Surrogate-model predictions for materials that may not exist:

| Compound | Theory | Remark | Hole barrier from the first layer into the second [eV] |
|---|---|---|---|
| Ba0.5Sr0.5Hf0.5Sn0.5O3–LaScO3 heterointerface, coherently strained to (001)-oriented YLuO3 | an ML model of a dielectric-dependent hybrid + spin-orbit coupling | this method failed a lab check | -0.65 |
| SrSnxTi1−xO3 (x = 0.25)–SrZrO3 heterointerface, coherently strained to (001)-oriented SrTiO3 | an ML model of a dielectric-dependent hybrid + spin-orbit coupling | this method failed a lab check | 0.47 |
| K0.5Na0.5TaO3/SrTiO3 on SrZr0.5Ti0.5O3(001) | an ML model of a dielectric-dependent hybrid + spin-orbit coupling | this method failed a lab check | -0.38 |
| β-(InxGa1−x)2O3 (x = 0.125)–β-(AlxGa1−x)2O3 (x = 0.625) heterointerface, coherently strained to (001)-oriented β-Al0.75Ga1.25O3 | an ML model of a dielectric-dependent hybrid + spin-orbit coupling | this method failed a lab check | 0.27 |